Estimates for ideal, clean interfaces

Within surrogate r²SCAN+rVV10, a Fm-3m ZrB₁₂ (111)/P6₃/mmc Ti₃AlC₂ (0001) junction is found to have a separation work of 8.11 J m-2.
Fm-3m HoAs(100) on F-43m TiCoSb(110) was studied in surrogate r²SCAN+rVV10 (remark: this method failed a lab check: work of separation), where its separation work equals 1.64 J m-2.
Within surrogate r²SCAN+rVV10, F-43m BN(100) on F-43m VFeSb(100) is found to have a separation work of 2.24 J m-2.
Within surrogate r²SCAN+rVV10, a P-6m2 NbN (10-10)/Fm-3m BaO (100) junction (remark: this method failed a lab check: work of separation) is found to have a separation work of 0.76 J m-2.
Within surrogate r²SCAN+rVV10, a P6₃/mmc Os (0001)/P3₁21 GeO₂ (10-10) junction (remark: this method failed a lab check: work of separation) is found to have a separation work of 3.48 J m-2.
Within surrogate r²SCAN+rVV10, a P4/mmm NbIr (101)/P6₃/mmc Li₃As (0001) junction (remark: this method failed a lab check: work of separation) is found to have a separation work of 1.5 J m-2.
Within surrogate r²SCAN+rVV10, Pnnm Ti2Se(100) on Im-3m Ta(110) is found to have a separation work of 3.85 J m-2.
Within surrogate r²SCAN+rVV10, an Im-3m Fe (110)/Fm-3m Rb₂SnCl₆ (110) junction (remark: this method failed a lab check: work of separation) is found to have a separation work of 0.97 J m-2.